Surrogate-model predictions

We ran ML-estimated r2SCAN+rVV10 on a CdTe(110)/NaLuS₂(101̄4) stack and found that its interface separation energy is 0.34 J m-2. When Fm-3m Pd(110) on Cc Cu2SnS3(010) is calculated with ML-estimated r2SCAN+rVV10 (remark: this method failed a lab check: work of separation), the interface separation energy is 2.57 J m-2. We ran ML-estimated r2SCAN+rVV10 on Ca-terminated orthorhombic perovskite-structured CaSnO₃(010) covered by Zr(0001) (remark: this method failed a lab check: a work of adhesion's change between two substrates) and found that its work of interfacial separation per unit area is 1.99 J m-2. When Hf(0001) on Li2O(111) (antifluorite structure) is calculated with ML-estimated r2SCAN+rVV10 (remark: this method failed a lab check: a work of adhesion's change between two substrates), the work of interfacial separation per unit area is 0.86 J m-2. We ran ML-estimated r2SCAN+rVV10 on a PdCoO₂(011̄5)/AgBr(100) stack (remark: this method failed a lab check: work of separation) and found that its interface separation energy is 1.24 J m-2. We ran ML-estimated r2SCAN+rVV10 on a Ru₅Si₃(100)/Pt(110) stack and found that its interface separation energy is 4.78 J m-2. We ran ML-estimated r2SCAN+rVV10 on Fd-3m LaMg2(111) on Cmcm ZrSi2(010) and found that its interface separation energy is 2.88 J m-2. We ran ML-estimated r2SCAN+rVV10 on a Cr₃C₂(101)/IrSi(010) stack and found that its interface separation energy is 4.02 J m-2. When an InN(101̄0)/BiOBr(001) stack is calculated with ML-estimated r2SCAN+rVV10, the interface separation energy is 0.38 J m-2. When a SrHBr(001)/LaCuOSe(100) stack is calculated with ML-estimated r2SCAN+rVV10, the interface separation energy is 0.4 J m-2. We ran ML-estimated r2SCAN+rVV10 on a NdB₆(111)/TiTe₂(0001) stack and found that its interface separation energy is 0.49 J m-2. We ran ML-estimated r2SCAN+rVV10 on a ThTe(110)/YMg(100) stack and found that its interface separation energy is 1.81 J m-2. When F-43m SiC(100) on Pbam PbZrO3(001) is calculated with ML-estimated r2SCAN+rVV10, the interface separation energy is 3.38 J m-2. When a SrSe(100)/In₄Te₃(010) stack is calculated with ML-estimated r2SCAN+rVV10, the interface separation energy is 0.28 J m-2. When P-421m BaSe3(001) on Fm-3m BaS(100) is calculated with ML-estimated r2SCAN+rVV10, the interface separation energy is 0.37 J m-2. We ran ML-estimated r2SCAN+rVV10 on a ZrH₂(101)/Ti₂AlN(0001) stack and found that its interface separation energy is 3.28 J m-2. When a Ni₃Sn₄(100)/NaCl(100) stack is calculated with ML-estimated r2SCAN+rVV10 (remark: this method failed a lab check: work of separation), the interface separation energy is 0.74 J m-2. When Si-terminated FeSi-structured CoSi(111) covered by Y(0001) is calculated with ML-estimated r2SCAN+rVV10 (remark: this method has passed no lab check, and failed one on pairs that react), the work of interfacial separation per unit area is 3.81 J m-2. We ran ML-estimated r2SCAN+rVV10 on an Au(111)/PtGe₂(010) stack and found that its interface separation energy is 1.94 J m-2. When Pm-3m LaPd3(111) on P63/mmc Zr2InN(0001) is calculated with ML-estimated r2SCAN+rVV10, the interface separation energy is 3.26 J m-2. We ran ML-estimated r2SCAN+rVV10 on a Nb₅Si₃(101)/Pt₂Ge(112̄1) stack and found that its interface separation energy is 4.05 J m-2. When a Bi(011̄2)/InSb(100) stack is calculated with ML-estimated r2SCAN+rVV10 (remark: this method failed a lab check: work of separation), the interface separation energy is 0.59 J m-2. We ran ML-estimated r2SCAN+rVV10 on a TmAu(111)/LaB₆(111) stack and found that its interface separation energy is 2.06 J m-2. We ran ML-estimated r2SCAN+rVV10 on orthorhombic perovskite-structured NaTaO₃(010) covered by Rh(111) (remark: this method failed a lab check: a work of adhesion's change between two substrates) and found that its work of interfacial separation per unit area is 0.8 J m-2. We ran ML-estimated r2SCAN+rVV10 on a MgF₂(110)/SrZnF₄(101) stack and found that its interface separation energy is 0.97 J m-2. When an Ir(100)/WS₂(0001) stack is calculated with ML-estimated r2SCAN+rVV10 (remark: this method failed a lab check: work of separation), the interface separation energy is 1.66 J m-2. We ran ML-estimated r2SCAN+rVV10 on a CaMg₂Bi₂(0001)/AgLaOS(102) stack and found that its interface separation energy is 1.05 J m-2. We ran ML-estimated r2SCAN+rVV10 on a Ca₂Pt₃O₈(0001)/InNbO₄(010) stack and found that its interface separation energy is 0.83 J m-2. When a Pt(111)/Ta₂B(101) stack is calculated with ML-estimated r2SCAN+rVV10, the interface separation energy is 5.7 J m-2. We ran ML-estimated r2SCAN+rVV10 on a HfRu(110)/Mo₂C(010) stack and found that its interface separation energy is 4.45 J m-2. When a HfSi(210)/trigonal SiO₂(101̄0) stack is calculated with ML-estimated r2SCAN+rVV10 (remark: this method failed a lab check: work of separation), the interface separation energy is 2.44 J m-2. When a TiB₂(0001)/Tl₂O(0001) stack is calculated with ML-estimated r2SCAN+rVV10 (remark: this method failed a lab check: work of separation), the interface separation energy is 1.76 J m-2.